- Ag3Bi [Pm-3m]: ML-r2SCAN elastic constant (C12) 74 GPa
- CaSi₂O₅ [C2/c, #15]: ML-r2SCAN elastic constant (C12) 104 GPa
- L12 Pd₃V: ML-r2SCAN elastic constant (C12) 152 GPa
- Zn₃ScLa₂ [Cmmm, #65]: ML-r2SCAN elastic constant (C12) 31 GPa
- La₆AsNi₂Se₃ [C2/m, #12]: ML-r²SCAN+rVV10 elastic constant (C12) 40 GPa
- CoRu₂Fe₄Si [R3c, #161]: ML-r2SCAN elastic constant (C12) 158 GPa
- Mo₄CS₂ [Cmmm, #65]: ML-r2SCAN elastic constant (C12) 93 GPa
- In₂Sr₃Ge₃S₁₂ [Ia-3d, #230]: ML-r2SCAN elastic constant (C12) 38 GPa
- Zr₆Hf₆Sb₄SO [P-42m, #111]: ML-r2SCAN elastic constant (C12) 102 GPa
- La2Y10Mg3Al13Ir2 [R3]: ML-r2SCAN elastic constant (C12) 44 GPa
- Bi₃U₂Zr₆As₅ [P2₁2₁2₁, #19]: ML-r2SCAN elastic constant (C12) 59 GPa
- LiMnNb [Pnma, #62]: ML-r2SCAN elastic constant (C12) 38 GPa